ML estimates (not calculations)

ML-r²SCAN+rVV10 run on HHfF5 [C2221] finished: cohesive energy with spin-orbit coupling = 5.27 eV/atom